Estimated by a model fitted to DFT

Calculations on the Ag(111)/SrF$_2$(110) interface with ML-estimated r2SCAN+rVV10 (remark: this method failed a lab check: work of separation) yield a work of separation W$_{sep}$ of 0.4 J/m^2.